Machine-learning estimates.

We ran ML-DFT-HSE06 on K2HgGeSe4 (C2) and found that its estimated bandgap is 2.39 eV.